Machine-learning estimates, not calculations

Task: estimate the estimated DFT-HSE06 result for $\mathrm{Se_{N}}$-$\mathrm{B_{Al}}$ in wurtzite AlN.
Answer: pairing energy (> 0 is attractive) for $\mathrm{B_{Al}}^{0}$ + $\mathrm{Se_{N}}^{0}$ + e⁻ ⇌ ($\mathrm{B_{Al}}$–$\mathrm{Se_{N}}$)$^{-}$ 1.75 eV

Q: What does ML-predicted DFT-r2SCAN give for W diffusing interstitially in Al$_2$O$_3$ (space group C2/m, #12) (θ-phase, +4 charge state)?
A: The migration barrier is 1.72 eV.

Task: estimate the ML-DFT-HSE06 result for N migration by the interstitial mechanism in GeO2 (space group P3121) (α-quartz, charge -3).
Answer: migration barrier 1.68 eV

Task: estimate the ML-estimated DFT-HSE06 result for Y on Hf's site next to interstitial Mn in monoclinic HfO2 (space group P21/c) (remark: shallow levels aren't counted).
Answer: (4+/3+) CTL above the VBM 0.87 eV

Task: estimate the ML-DFT-HSE06 result for $\mathrm{Na_{i}}$-$\mathrm{V_{Ga}}$ in beta-Ga$_2$O$_3$ (space group C2/m, #12).
Answer: pairing energy (> 0 is attractive) for $\mathrm{V_{Ga}}^{3-}$ + $\mathrm{Na_{i}}^{+}$ ⇌ ($\mathrm{V_{Ga}}$–$\mathrm{Na_{i}}$)$^{2-}$ 2.72 eV

Task: estimate the ML-estimated DFT-HSE06 result for Ta on In's site next to interstitial H in bixbyite In2O3 (space group Ia-3).
Answer: pairing energy (> 0 is attractive) for $\mathrm{Ta_{In}}^{2+}$ + $\mathrm{H_{i}}^{+}$ ⇌ ($\mathrm{Ta_{In}}$–$\mathrm{H_{i}}$)$^{3+}$ -0.59 eV

Task: estimate the surrogate DFT-HSE06 result for $\mathrm{Fe_{i}}$-$\mathrm{W_{Ga}}$ in wurtzite GaN.
Answer: pairing energy (> 0 is attractive) for Fermi level in the middle of the gap -0.34 eV

Task: estimate the estimated DFT-HSE06 result for $\mathrm{Cu_{i}}$-$\mathrm{C_{i}}$ in 4H-SiC (space group P6$_3$mc, #186).
Answer: pairing energy (> 0 is attractive) for Fermi level in the middle of the gap 1.04 eV

Q: What does surrogate DFT-HSE06 give for Al on B's site next to P on B's site in h-BN (space group P63/mmc)?
A: The pairing energy (> 0 is attractive) for Fermi level at the conduction band minimum is 0.27 eV.

Task: estimate the ML-estimated DFT-r2SCAN result for Si migration by the interstitial mechanism in ZrO2 (space group P42/nmc) (tetragonal, charge +2).
Answer: migration barrier 1.72 eV

Q: What does ML-DFT-HSE06 give for $\mathrm{Mn_{i}}$-$\mathrm{Cl_{i}}$ in diamond cubic Si?
A: The pairing energy (> 0 is attractive) for $\mathrm{Cl_{i}}^{+}$ + $\mathrm{Mn_{i}}^{0}$ ⇌ ($\mathrm{Cl_{i}}$–$\mathrm{Mn_{i}}$)$^{+}$ is 0.99 eV.

Q: What does estimated DFT-HSE06 give for $\mathrm{In_{i}}$-$\mathrm{As_{In}}$ in zinc-blende InP (space group F-43m, #216)?
A: The pairing energy (> 0 is attractive) for $\mathrm{As_{In}}^{2+}$ + $\mathrm{In_{i}}^{+}$ ⇌ ($\mathrm{As_{In}}$–$\mathrm{In_{i}}$)$^{3+}$ is 0.57 eV.